{"formula": "YbSF", "sg": "R-3m", "case": "Yb vacancy", "xc": "ML-HSE06 hybrid DFT", "remark": "further charges may be stable", "trap level E_t − E_v (-1/0) [eV]": 0.8}